C10H11N3O4 in P-1 | ML-DFT-r2SCAN | highest lattice vibrational frequency 3441 cm^-1
tetragonal CaPtTeO6 in P4/mmm | ML-DFT-r2SCAN | highest lattice vibrational frequency 744 cm^-1
monoclinic Sn2SbSe3 in P21/m | ML-r2SCAN+rVV10 | highest lattice vibrational frequency 203 cm^-1
C10H8VO6 in P-62m | ML-r2SCAN+rVV10 | highest lattice vibrational frequency 3387 cm^-1
orthorhombic K2BeCl4 in Pnma | ML-DFT-r2SCAN | highest lattice vibrational frequency 636 cm^-1
orthorhombic CsCoScS3 in Cmcm | ML-r2SCAN+rVV10 | highest lattice vibrational frequency 367 cm^-1
orthorhombic AgLiZnS4 in Imma | ML-DFT-r2SCAN | highest lattice vibrational frequency 429 cm^-1
monoclinic SrNb2O6 in C2/c | ML-DFT-r2SCAN | highest lattice vibrational frequency 903 cm^-1
monoclinic Y4Te2SeS4 in C2/m | ML-r2SCAN+rVV10 | highest lattice vibrational frequency 345 cm^-1
triclinic K2MnGeCl6 in P-1 | ML-r2SCAN+U+rVV10 | highest lattice vibrational frequency 293 cm^-1
triclinic CaTi6O13 in P-1 | ML-DFT-r2SCAN | highest lattice vibrational frequency 878 cm^-1
monoclinic Pr15BiO24 in C2 | ML-DFT-r2SCAN | highest lattice vibrational frequency 567 cm^-1
cubic Cu3Sn in Pm-3m | ML-DFT-r2SCAN | highest lattice vibrational frequency 213 cm^-1
monoclinic Cs2Se2O8 in P21/c | ML-DFT-r2SCAN | highest lattice vibrational frequency 1005 cm^-1
orthorhombic Ba3Li3Ca3SbS10 in Pmn21 | ML-DFT-r2SCAN | highest lattice vibrational frequency 437 cm^-1
Sr3Ag6Te2S4 in P-3m1 | ML-r2SCAN+rVV10 | highest lattice vibrational frequency 282 cm^-1
GaSiMoO6 in P42nm | ML-r2SCAN+U | highest lattice vibrational frequency 904 cm^-1
CdPb3F8 in C222 | ML-r2SCAN+U | highest lattice vibrational frequency 417 cm^-1
triclinic Ba4BeSn2As4P6 in P-1 | ML-r2SCAN+rVV10 | highest lattice vibrational frequency 558 cm^-1
tetragonal K3Np2O7 in I4/mmm | ML-DFT-r2SCAN | highest lattice vibrational frequency 785 cm^-1
Ca2LaFeSi5 in Cmmm | ML-r2SCAN+rVV10 | highest lattice vibrational frequency 423 cm^-1
RaZnO2 in Cmcm | ML-DFT-r2SCAN | highest lattice vibrational frequency 611 cm^-1
monoclinic NpPO4 in P21/c | ML-DFT-r2SCAN | highest lattice vibrational frequency 1157 cm^-1
tetragonal HfNiGe2 in P4/nmm | ML-DFT-r2SCAN | highest lattice vibrational frequency 274 cm^-1